Machine-learning estimates, not calculations

Within ML-r2SCAN+rVV10, a TiW(110) [bcc (110)]/barium orthoplumbate (110) stack (remark: this method failed a lab check: work of separation) is found to have a work of separation of 3.72 J/m².
Within ML-r2SCAN+rVV10, an iron monoboride (210)/praseodymium oxysulfide (01-11) stack (remark: this method failed a lab check: work of separation) is found to have a work of separation of 1.28 J/m².
Fm-3m CaF2(111) on R-3m TlSbTe2(0001) was studied in ML-r2SCAN+rVV10, where its work of separation equals 0.19 J/m².
Fm-3m ScAs(100) on I-43m Li3NbO4(100) was studied in ML-r2SCAN+rVV10 (remark: this method failed a lab check: work of separation), where its work of separation equals 0.73 J/m².